Estimates for ideal, clean interfaces

{"formula": "Mo5Si3(110) (I4/mcm) on top of Na2Se(110) (Fm-3m)", "xc": "ML-predicted r2SCAN+rVV10", "remark": "this method failed a lab check: work of separation", "work of separation [J/m²]": 1.18}
{"formula": "PtSn(10-10) (P63/mmc) on top of Co2MnGe(110) (Fm-3m)", "xc": "ML-predicted r2SCAN+rVV10", "work of separation [J/m²]": 2.57}
{"formula": "SrTl(110) (Pm-3m) on top of BN(0001) (P63/mmc)", "xc": "ML-predicted r2SCAN+rVV10", "remark": "this method failed a lab check: work of separation", "work of separation [J/m²]": 0.37}
{"formula": "ZnSe2(110) (Pa-3) on top of RbIO3(11-20) (R3m)", "xc": "ML-predicted r2SCAN+rVV10", "work of separation [J/m²]": 0.72}